crystal  symmetry  theory  shear-wave speed cs [km/s]
tetragonal palladium(II) fluoride  P4₂/mnm  ML-r2SCAN+rVV10  1.87
orthorhombic Ta₂O₃F₃  Pmna  ML-r²SCAN  3.34
tetragonal TaRhPdCu intermetallic  I4̄m2  ML-r²SCAN  2.62
orthorhombic yttrium copper oxide (Y₃CuO)  Pnma  ML-r²SCAN  2.90
rhombohedral Co₃O₃(VO₄)  R3m  ML-r2SCAN+U  3.79
rhombohedral LiPt₃Al₄ intermetallic  R3  ML-r²SCAN  2.76
orthorhombic ZnGaBi₄Au₆ intermetallic  Pbam  ML-r²SCAN  1.118
tetragonal TbYRh₄Cu₄ intermetallic  P4/mmm  ML-r²SCAN  2.27
tetragonal ScPd₆In intermetallic  P4/mmm  ML-r²SCAN  2.21
orthorhombic tantalum niobium carbide (Ta₃Nb₃C₂)  Imm2  ML-r²SCAN  3.06
rhombohedral Ca₂₄Mg₅Sn₆Ir₃Au₂  R3̄m  ML-r²SCAN  2.37
tetragonal sodium strontium niobium nitride (Na₃Sr₂NbN₄)  I4/mcm  ML-r²SCAN  3.05
orthorhombic YAgOS  Pcca  ML-r²SCAN  2.36
hexagonal magnesium scandium iron carbide (MgSc₂Fe₆C₄)  P6₃mc  ML-r²SCAN  3.69
Ba2PdSn6  Fm-3  ML-r²SCAN  1.69
rhombohedral germanium difluoride  R3̄m  ML-r2SCAN+rVV10  1.65
cubic cerium thorium oxide (CeTh₃O₈)  I4̄3m  ML-r²SCAN  2.96
monoclinic NaCa₃(HAsS₄)₂(AsS₄)  C2/c  ML-r²SCAN  2.23
triclinic Ni₆B₁₀O₂₁  P1̄  ML-r²SCAN  4.86
orthorhombic TbPtTa intermetallic  Pnma  ML-r²SCAN  1.91
hexagonal Cu₆GeWSe₈  P6₃mc  ML-r²SCAN  2.05
monoclinic pentacopper silicide  C2/m  ML-r²SCAN  2.49
Sr2GaPtAl4  Amm2  ML-r²SCAN  2.73
orthorhombic La₂AuIn₃ intermetallic  Pmm2  ML-r²SCAN  2.01
monoclinic barium gallium selenide (Ba₂GaSe₄)  P2₁/c  ML-r2SCAN+rVV10  1.79
tetragonal CoIrGa₂ intermetallic  P4/mmm  ML-r²SCAN  2.59
tetragonal Zn₆P₃N  P4₂/nmc  ML-r²SCAN  2.88
tetragonal TiZr₂Rh₉ intermetallic  P4/mmm  ML-r²SCAN  3.37
tetragonal ZrAgGa₂ intermetallic  P4/mmm  ML-r²SCAN  2.63
Li3Te2Sb3  P63/mcm  ML-r2SCAN+rVV10  1.69
tetragonal Ta₈W intermetallic  I4/mmm  ML-r²SCAN  2.06
monoclinic plutonium indium germanide (Pu₂In₃Ge₂)  C2/m  ML-r²SCAN  1.89